Formula  Symmetry  Case  Functional  Remark  Result
P63/mmc WSe2(0001) on Pnma SrCO3(101)  -  -  ML-r2SCAN+rVV10  this method failed a lab check  work of separation per unit area 0.3 J/m2
InTa3Te3  P63/m  (10-11) surface  ML-r²SCAN  -  ΔE_N* (r2SCAN) -1.6 eV
GeTe (110) (Fm-3m) on top of SrAgSb (0001) (P63/mmc)  -  -  ML-r2SCAN+rVV10  this method failed a lab check  work of separation per unit area 0.8 J/m2
AgMg(110) on MoN(10−11) (δ-MoN structure)  -  -  ML-r2SCAN+rVV10  this method failed a lab check  interface separation energy 2.3 J/m2
LuSc3InBi3O12  R-3  -  ML-r2SCAN+rVV10  -  compression modulus 124 GPa
Ca3Th2Mg3Pb3Cl22  P-31c  -  ML-r²SCAN  -  clamped-ion permittivity ε∞ computed with the r2SCAN functional 3.4
MgTaSi (103)  I4/mmm  -  ML-r²SCAN  -  specific surface energy 1.5 J/m2
Al0.6875Ga0.3125P0.875Sb0.125/GaP heterojunction, pseudomorphic on GaAs0.3125P0.6875(110)  -  -  ML-HSE06 with spin–orbit coupling  this method failed a lab check  CBO (GaP relative to Al0.6875Ga0.3125P0.875Sb0.125) 0.4 eV
SrIr4B  P6/mmm  -  ML-r²SCAN  without LO-TO splitting  highest phonon wavenumber at q = 0 (without LO–TO splitting) 566 cm^-1
film of CaMg2N2 (0001) (P-3m1) on AlInP2 (100) (P-4m2) [zincblende (110)], coincidence cell 3  -  -  ML-r2SCAN+rVV10 with HSE06 band edges  -  VBO (CaMg2N2 relative to AlInP2) 0.1 eV
S3Si  Pm-3m  -  ML-r2SCAN+rVV10, quasi-harmonic to first order  -  average linear CTE at 300 K (r2SCAN) 13 ×10⁻⁶ K⁻¹
amorphous Nb0.35Al0.35Ti0.23Ta0.07O2.035  -  -  ML-r2SCAN+rVV10  a learned potential made the glass  elastic modulus 107 GPa